Approximate values from a learned model for known or invented materials (not calculations).

ML-r2SCAN+U run on NaCeIn2Br6 [No. 146] finished: estimated smallest direct band-gap energy Eg,dir = 2.23 eV
ML-r2SCAN+rVV10 run on Ga6H14N8S4 [P21/c] finished: estimated smallest direct band-gap energy Eg,dir = 3.25 eV
ML-r²SCAN run on Na10Sr2Ca3F20 [P1] finished: estimated smallest direct band-gap energy Eg,dir = 7.20 eV
ML-HSE06 run on Ca2MnAs2 [No. 72] finished: estimated smallest direct band-gap energy Eg,dir = 1.86 eV
ML-r2SCAN+rVV10 run on SnBeF6 [No. 15] finished: estimated smallest direct band-gap energy Eg,dir = 5.84 eV
ML-r2SCAN+U run on Sr3Co2O6 [No. 167] finished: estimated smallest direct band-gap energy Eg,dir = 1.50 eV
ML-r2SCAN+U run on RhTiF6 [No. 2] finished: estimated smallest direct band-gap energy Eg,dir = 1.19 eV
ML-GW (G₀W₀@r2SCAN) run on Mg4Bi2Mo6Se2O25 [C2/c] finished: estimated smallest direct band-gap energy Eg,dir = 4.00 eV
ML-HSE06 run on KGa3Te5 [No. 155] finished: estimated smallest direct band-gap energy Eg,dir = 1.97 eV
ML-HSE06+D3 run on Ba3NCl3 [C2/m] finished: estimated smallest direct band-gap energy Eg,dir = 2.67 eV
ML-HSE06 run on Sr6YAl(BO3)6 [No. 148] finished: estimated smallest direct band-gap energy Eg,dir = 6.98 eV
ML-r2SCAN+rVV10 run on K4Ti5O12 [P-3] finished: estimated smallest direct band-gap energy Eg,dir = 3.37 eV